A fitted model's guesses for possibly hypothetical materials (not calculations).

[ML-r²SCAN] Ag3TaTeO2S [Cm], at 300 K: anharmonic linewidth/frequency (heat-capacity-weighted, %) = 6.86
[ML-r2SCAN+rVV10] MgBe2ZnHgSe5 [P-1], at 300 K: anharmonic linewidth/frequency (heat-capacity-weighted, %) = 1.72